These calculated values have been blurred a little, so none is exact

formula & symmetry & case & method & remark & result \\
\hline
HfO2 & Pca21 & substitutional Sc on the Hf site next to substitutional Si on the Hf site & approximate HSE06 & the host may rearrange around Sc_Hf–Si_Hf(+1); the host may rearrange around Sc_Hf–Si_Hf(+2) & E(+2/+1) − E_VBM 1 eV \\
α-Al2O3 & - & C_Al substitutional defect with C substituting for Al as its nearest neighbour & approximate HSE06 & C_Al–C_Al(-4) may not be converged & -2/-4 thermodynamic level (from VBM) 5.9 eV \\
α-quartz SiO2 & - & 1NN complex of the C_Si substitutional defect with C occupying one O site & approximate HSE06 & C_O–C_Si(-2) has rearranged away from the named sites & 0/-2 ionization level above the VBM 6 eV \\
wurtzite AlN & - & S_N-Zr_Al complex & approximate HSE06 & - & +1/0 charge-state transition energy above the VBM 4.32 eV \\
wurtzite GaN & - & first-neighbour pair formed by a single Si atom replacing Ga and the C_Ga substitutional defect & approximate HSE06 & - & transition level above valence band (+2/+1) 2.47 eV \\
h-BN & P63/mmc & C on B's site & approximate HSE06 & - & transition level above valence band (+1/0) 3.22 eV \\
Hf0.5Zr0.5O2 in hafnia's polar orthorhombic form, with Hf and Zr in alternate (001) planes & - & first-neighbour pair formed by Y substituting for Hf and the N-on-O substitution & approximate HSE06 & the host may rearrange around N_O–Y_Hf(+4); N_O–Y_Hf(+4) may not be converged & +4/+3 level relative to the VBM 0.93 eV \\